# Output of a DFT surrogate (not calculations)

| formula | space group | functional | E_f [eV atom⁻¹] |
|---|---|---|---|
| Rb3La2Ca3O12 | C2/c | ML-r²SCAN | -2.28 |